Surrogate-model predictions

the Zr₃Te(100)/LiCl(100) interface was studied in ML-predicted r2SCAN+rVV10 (remark: this method failed a lab check: work of separation), where its work of separation equals 0.51 J/m². Within ML-predicted r2SCAN+rVV10, the TaRu(101)/TaAs₂(201̄) interface is found to have a work of separation of 3.26 J/m². Within ML-predicted r2SCAN+rVV10, the ScB₂(112̄0)/Ag₄SiO₄(111) interface (remark: this method failed a lab check: work of separation) is found to have a work of separation of 3.14 J/m². Within ML-predicted r2SCAN+rVV10, the Tm(0001)/Ti₃InN(111) interface is found to have a work of separation of 3.43 J/m². Within ML-predicted r2SCAN+rVV10, Fm-3m ZrB12(110) on Pm-3n Nb3Ge(100) is found to have a work of separation of 4.46 J/m². the LuS(100)/Ni₃S₂(101̄1) interface was studied in ML-predicted r2SCAN+rVV10, where its work of separation equals 1.8 J/m². the SrSn(111)/LaRh₂(110) interface was studied in ML-predicted r2SCAN+rVV10, where its work of separation equals 2.09 J/m². Within ML-predicted r2SCAN+rVV10, the LuMg(100)/Cu(111) interface is found to have a work of separation of 3.11 J/m². the NiS(112̄0)/RuSe₂(100) interface was studied in ML-predicted r2SCAN+rVV10 (remark: this method failed a lab check: work of separation), where its work of separation equals 0.89 J/m². Within ML-predicted r2SCAN+rVV10, the cubic CdS(100)/SrS(100) interface is found to have a work of separation of 0.8 J/m². Within ML-predicted r2SCAN+rVV10, the SrNb₄O₆(001)/Ti₅Si₄(001) interface is found to have a work of separation of 1.87 J/m². Within ML-predicted r2SCAN+rVV10, Cmcm NiB(010) on P63/mmc Lu(10-10) is found to have a work of separation of 3.75 J/m². the Ag₂SiO₃(011)/SrBi₂O₄(100) interface was studied in ML-predicted r2SCAN+rVV10, where its work of separation equals 0.82 J/m². the Ir(100)/Bi₂O₃(010) interface was studied in ML-predicted r2SCAN+rVV10 (remark: this method failed a lab check: work of separation), where its work of separation equals 1.28 J/m². the PdSe₂(001)/ZrOS(100) interface was studied in ML-predicted r2SCAN+rVV10, where its work of separation equals 0.87 J/m². Within ML-predicted r2SCAN+rVV10, Cmcm NaAlF4(010) on I-43d Bi4Si3O12(110) is found to have a work of separation of 0.5 J/m².